Estimated by a model fitted to DFT

m-HfO2, Ba occupying one Hf site directly beside O occupying one Hf site / surrogate HSE06 (remark: shallow levels aren't counted) / transition level above valence band (-3/-4) 3.81 eV